Surrogate-model predictions

According to surrogate r²SCAN+rVV10, Fm-3m BaO(100) on Pa-3 FeS2(100) has a work per unit area to separate the interface into two free surfaces of 0.61 J/m2.

According to surrogate r²SCAN+rVV10, Li(110) on MoB2(01−12) (rhombohedral MoB2 structure) (remark: this method has passed no lab check, and failed one on pairs that react) has a reversible work per unit area to separate the interface into two free surfaces of 2.98 J/m2.

At the surrogate r²SCAN+rVV10 level, Sc-terminated aluminium diboride-structured ScB<sub>2</sub>(0001) with a La(001) overlayer (remark: this method has passed no lab check, and failed one on pairs that react) shows a reversible work per unit area to separate the interface into two free surfaces of 1.9 J/m2.

According to surrogate r²SCAN+rVV10, Li(110)/CaWO<sub>4</sub>(101) (remark: this method failed a lab check: work of separation) has a work per unit area to separate the interface into two free surfaces of 1.03 J/m2.

According to surrogate r²SCAN+rVV10, TiW(111) [bcc (111)]/V<sub>3</sub>B<sub>2</sub>(110) has a work per unit area to separate the interface into two free surfaces of 5.27 J/m2.

At the surrogate r²SCAN+rVV10 level, Cu<sub>2</sub>ZnSnS<sub>4</sub>(001)/YN(100) shows a work per unit area to separate the interface into two free surfaces of 1.25 J/m2.

According to surrogate r²SCAN+rVV10, HoTl(100)/MnIr(110) has a work per unit area to separate the interface into two free surfaces of 3.84 J/m2.

At the surrogate r²SCAN+rVV10 level, TiAl(101) on LaScO3(001) (orthorhombic perovskite structure) (remark: this method failed a lab check: a work of adhesion's change between two substrates) shows a reversible work per unit area to separate the interface into two free surfaces of 1.73 J/m2.

According to surrogate r²SCAN+rVV10, Ta<sub>2</sub>Ni(110)/Nd<sub>2</sub>O<sub>2</sub>Te(103) (remark: this method failed a lab check: work of separation) has a work per unit area to separate the interface into two free surfaces of 2.11 J/m2.

According to surrogate r²SCAN+rVV10, cubic ZrO<sub>2</sub>(111)/BaMg<sub>2</sub>Sb<sub>2</sub>(0001) has a work per unit area to separate the interface into two free surfaces of 0.81 J/m2.

At the surrogate r²SCAN+rVV10 level, LiBr(100)/CaGeN<sub>2</sub>(001) shows a work per unit area to separate the interface into two free surfaces of 0.85 J/m2.

According to surrogate r²SCAN+rVV10, Fm-3m NaCl(110) on P63/mmc BN(0001) has a work per unit area to separate the interface into two free surfaces of 0.23 J/m2.